Approximate values: calculated results with some random noise added.

When Br migration by the interstitial mechanism in GaSb (F-43m, zinc-blende, charge +1) (remark: The final single points moved r2SCAN's barrier by -0.14 eV, so it depends on the k-points, or on which electronic state a run finds) is treated with approximate HSE06, the 3D migration energy barrier Em is about 0.98 eV.
[approximate HSE06] The 3D migration energy barrier Em for Ta hopping between interstitial positions in ZnSe (2+ charge state, unpaired electrons: 3) (remark: If the spin changes on the way, to 1 unpaired electrons, the barrier in r2SCAN could be as low as 1.30 eV) is about 2.1 eV.
For the Ga–vacancy pair moving on the Al sublattice in AlAs (3- charge state), we find the approximate r2SCAN 3D migration energy barrier Em to be about 2.06 eV.
At the approximate HSE06 level, the energy barrier for migration along [0 0 1] for Ar hopping between interstitial positions in TiO2 (P42/mnm, rutile, neutral charge state) (remark: In r2SCAN a form with the displaced host atom further from the guest, or the host further rearranged, lies up to 0.3 eV below the lowest compact form) is 0.3 eV.
The predicted energy barrier for migration along [0 0 1] for Sn hopping between interstitial positions in Ga2O3 (C2/m, β-phase, 4+ charge state) (remark: r2SCAN's barrier changed by +0.36 eV from the smaller supercell to the larger, so it may not be converged in the cell's size; In r2SCAN a form with the displaced host atom further from the guest, or the host further rearranged, lies up to 0.5 eV below the lowest compact form), using approximate HSE06, is about 1.05 eV.
The approximate r2SCAN result for the 3D migration energy barrier Em of Cl migration by the interstitial mechanism in BN (F-43m, zinc-blende, charge -1) (remark: The final single points moved r2SCAN's barrier by +0.13 eV, so it depends on the k-points, or on which electronic state a run finds; At the highest saddle the closed shell isn't the lowest electronic state; If the spin changes on the way, to 2 unpaired electrons, the barrier in r2SCAN in the smaller cell could be as low as 2.69 eV) is about 3.02 eV.
